Estimates, from a fitted model

# ML-estimated second-order elastic constant C44 [GPa]; ML-estimated Debye temperature [K]; ML-estimated atomic volume [Å³]
Mn2.43Fe0.47Ca0.036Ba0.084Al1.98Si3O12: 95, 715, 9.91
Mn0.8Si0.2: 121, 485, 12.00
Fe2.3655Ga0.4845O4: 71, 569, 10.39
SbO: 27.1, 255, 18.10
Ba0.9Er0.1: 9.8, 108, 59.3
NbRh0.1Ti0.9V: 40.9, 312, 16.37
CaSb2Se6: 17.5, 188, 26.8
Ho2C2O7: 49.8, 439, 11.41
Sc2Ga2Fe: 64, 378, 17.37
C2V5Si: 134, 660, 11.15
Yb2B5F21: 19.9, 317, 12.87
Hf0.1Ti0.9: 47.2, 342, 18.08
VCo: 99, 415, 12.21
LiBr0.47I0.53 (#186): 5.5, 161, 28.7
Fe2.925Ca0.081Mg0.069Al1.9Si0.6Ge2.4O12 (#230): 88, 632, 9.99
TiCoNi: 86, 415, 12.50
Al3In2Fe7: 56, 362, 14.11
Ho0.98Y0.02Ir2: 102, 264, 17.58
SrPd3.65Si0.35: 49.8, 258, 17.80
FBr: 5.9, 144, 21.9
ErP7O19: 30.1, 446, 12.98
Sn0.99Si0.01: 23.8, 199, 28.7
La4Ni2.97Co0.03O8: 36.6, 368, 13.64
CeTi0.96Nb0.04O3: 74, 468, 12.32
NbFeMo: 78, 401, 14.80
CsLa3F10: 25.5, 295, 16.35
Fe0.16Ni0.84 (#225): 124, 453, 11.09
CaIF: 13.2, 207, 25.0
CsCdH3: 10.2, 179, 19.37
SrFeH2O3: 26.1, 381, 10.79
EuPPbO5: 42.5, 331, 13.65
Rh3.8Si0.2: 159, 453, 13.70